A fitted model's guesses for real and hypothetical materials (not first-principles results):

Te5H3N3O2 (space group P21/c, No. 14) was studied in ML-DFT-HSE06, where its predicted band gap in the presence of spin-orbit coupling equals 1.46 eV.
Sc2Pt3Ga4In (space group P-4m2, No. 115) was studied in ML-DFT-r2SCAN, where its predicted band gap in the presence of spin-orbit coupling equals 0.00 eV.
Within ML-DFT-r2SCAN, Y3IrGe3 (space group C2/m, No. 12) is found to have a predicted band gap in the presence of spin-orbit coupling of 0.00 eV.
Tl4PuO5 (space group I4/m, No. 87) was studied in ML-DFT-HSE06, where its predicted band gap in the presence of spin-orbit coupling equals 1.94 eV.
Te2Pt3AgSn4 (space group P-4m2, No. 115) was studied in ML-DFT-r2SCAN, where its predicted band gap in the presence of spin-orbit coupling equals 0.00 eV.
InYH2Cl8 (space group P-1, No. 2) was studied in ML-DFT-HSE06, where its predicted band gap in the presence of spin-orbit coupling equals 4.77 eV.
Within ML-DFT-r2SCAN, La2Cu2O2TeS (space group P-1, No. 2) is found to have a predicted band gap in the presence of spin-orbit coupling of 1.39 eV.
Within ML-DFT-HSE06, LiYMnTeO6 (space group R3, No. 146) is found to have a predicted band gap in the presence of spin-orbit coupling of 3.31 eV.